trivanadium silicide on 6H-SiC (000-1) was studied in ML-r²SCAN with HSE06 band edges (remark: this method failed a lab check), where its p-type SBH equals 1.89 eV. niobium digermanide on H-terminated diamond (111) was studied in ML-r²SCAN with HSE06 band edges (remark: this method failed a lab check), where its p-type SBH equals 0.52 eV. CuS2 on diamond(110) was studied in ML-r²SCAN with HSE06 band edges (remark: this method failed a lab check), where its p-type SBH equals 1.77 eV. Within ML-r²SCAN with HSE06 band edges, VPt2 on α-Ga2O3 (0001) (remark: this method failed a lab check) is found to have a p-type SBH of 3.90 eV. Within ML-r²SCAN with HSE06 band edges, MgCu2 on 3C-SiC (100) (remark: this method failed a lab check) is found to have a p-type SBH of 1.66 eV. Within ML-r²SCAN with HSE06 band edges, YGa2 on diamond (111) (remark: this method failed a lab check) is found to have a p-type SBH of 1.30 eV. Within ML-r²SCAN with HSE06 band edges, MgY on InGaAs2 (110) (remark: this method failed a lab check) is found to have a p-type SBH of 0.73 eV. ruthenium diboride on 6H-SiC (000-1) was studied in ML-r²SCAN with HSE06 band edges (remark: this method failed a lab check), where its p-type SBH equals 1.85 eV. Within ML-r²SCAN with HSE06 band edges, Ni3Sn4 on AlGaAs2 (001) (remark: this method failed a lab check) is found to have a p-type SBH of 0.72 eV. MgGa2 on 4H-SiC(000-1) was studied in ML-r²SCAN with HSE06 band edges (remark: this method failed a lab check), where its p-type SBH equals 1.02 eV. scandium trialuminide on diamond (111) was studied in ML-r²SCAN with HSE06 band edges (remark: this method failed a lab check), where its p-type SBH equals 1.15 eV. Within ML-r²SCAN with HSE06 band edges, ScAg on β-Ga2O3 (001) (remark: this method failed a lab check) is found to have a p-type SBH of 4.31 eV. Within ML-r²SCAN with HSE06 band edges, Lu5Si3 on zinc oxide (0001) (remark: this method failed a lab check) is found to have a p-type SBH of 3.06 eV. Within ML-r²SCAN with HSE06 band edges, TiRu on Si(001) (remark: this method failed a lab check) is found to have a p-type SBH of 0.71 eV. molybdenum mononitride on silicon (110) was studied in ML-r²SCAN with HSE06 band edges (remark: this method failed a lab check), where its p-type SBH equals 0.71 eV. AuCu3 on O-terminated diamond (110) was studied in ML-r²SCAN with HSE06 band edges (remark: this method failed a lab check), where its p-type SBH equals 1.94 eV.